I4/mmm XeF2(101) on R-3c Al2O3(0001)
functional: ML-r2SCAN+rVV10
remark: this method failed a lab check
interfacial work of separation: 0.9 J/m2

Ag6VCl8 (Fm-3m)
functional: ML-r2SCAN+rVV10
me*: 0.3 m_e

amorphous SiO2/HfO2 with an oxide layer of 75% Ba and 25% Te
functional: ML-r2SCAN
remark: a learned potential made the glass; this method failed a lab check; the HfO2 is largely crystalline
ΔVth: -1.19 V

ScZrZn4 (F-43m)
functional: ML-r2SCAN
estimated band gap: 0.0 eV

YRh2 on diamond(111)
functional: ML-r2SCAN
interfacial energy: 3.5 J/m2

Zn2AgCoN2 (Pmmm)
functional: ML-r2SCAN
estimated band gap: 0.0 eV

LaHfBaOxNy glass (La:Hf:Ba = 52:27:21, O:N = 87:13)
functional: ML-r2SCAN+rVV10
remark: a learned potential made the glass
density (d): 6.7 g/cm³

chromium orthovanadate (CrVO4) (P2_1)
functional: ML-r2SCAN+U
remark: without LO-TO splitting
highest Γ-point phonon frequency: 831 cm^-1

CoHgSe2 (P-4m2)
functional: ML-r2SCAN+rVV10
unscreened plasma frequency: 0.9 eV

VB2 on AlGaSb2(001)
functional: ML-r2SCAN with HSE06 band edges
remark: this method failed a lab check
electron injection barrier: 0.5 eV

PbO glass
functional: ML-r2SCAN+rVV10
remark: a learned potential made the glass
modulus of elasticity: 30 GPa

Sc2MoN4 (P2/c), (010) surface, from the bulk band edges
functional: ML-HSE06
ionization energy: 5.0 eV

Rh dissolved in Cu at 400 K
functional: ML-r2SCAN
grain-boundary segregation free energy ΔG_seg: -0.1 eV

Mg9ZrAg4Pt (I4mm)
functional: ML-r2SCAN
unscreened plasma frequency: 4.2 eV

BaCd4Ge3 (P4/mmm)
functional: ML-r2SCAN
ρ(300 K): 39 μΩ cm

orthorhombic Ag8GeS6, vanadium dopant on a germanium site, under the most favorable growth conditions for the defect
functional: ML-r2SCAN with HSE06 band edges
remark: further charges may be stable
defect formation energy at mid-gap: 0.3 eV

YAgTh2Te6 (C2/m)
functional: ML-r2SCAN
me*: 0.7 m_e

amorphous Bi44Nb31Si25 oxide
functional: ML-r2SCAN
remark: a learned potential made the glass
static dielectric constant ε0: 20

Sr3LaCu2S8 (Amm2), (La_Sr + Sr_La) defect complex, charge: 0
functional: ML-r2SCAN
formation energy of a pair of neighbouring anti-site defects: -0.1 eV

Sr7CdSn8F48 (Fm-3m), fluorine vacancy diffusion, ion charge: -1, path: the easiest
functional: ML-HSE06 on a learned potential's paths
diffusion barrier: 0.5 eV

Fd-3m Ge(111) on P-3m1 Ho2O2Se(01-11)
functional: ML-r2SCAN+rVV10 with HSE06 band edges
remark: 4f levels left out
valence band offset ΔEv (positive if lower in Ho2O2Se): 1.6 eV

Ra3Cu4RuO7 (Fm-3m)
functional: ML-r2SCAN
formation enthalpy: -1.6 eV per atom

MgWN2 (P-6m2), (21-31)-oriented surface
functional: ML-r2SCAN
ionization energy: 3.6 eV

WTe2 (001) [Pmn2_1] on MgTi2O5 (110) [Cmcm]
functional: ML-r2SCAN+rVV10
remark: this method failed a lab check
interfacial work of separation: 0.3 J/m2

Al0.41Hf0.3Ta0.22Ti0.07O1.905 glass
functional: ML-r2SCAN+rVV10
remark: a learned potential made the glass
energy of formation from the elements: -3.3 eV per atom

Na2GeS3 (Cmc2_1)
functional: ML-r2SCAN
static k value: 7

SrCa3Be4In8O20 (P-1)
functional: ML-r2SCAN
remark: without LO-TO splitting
highest Γ-point phonon frequency: 853 cm^-1

Mg3Ag3In8 (Immm)
functional: ML-r2SCAN
unscreened plasma frequency: 5.5 eV

La8H8I2O6 (P2_1/c)
functional: ML-r2SCAN+rVV10
formation enthalpy: -2.1 eV per atom

amorphous As12Sb13Se60Te15
functional: ML-r2SCAN with HSE06's shift
remark: a learned potential made the glass; this method failed a lab check
estimated Eg (Tauc): 1.1 eV

Ba2HgTe2Mo4Se9 (Cc)
functional: ML-DD-r2SCANH with spin-orbit coupling
estimated band gap: 1.5 eV

CsNa2PO4 (I-42m)
functional: ML-HSE06
estimated band gap: 6.0 eV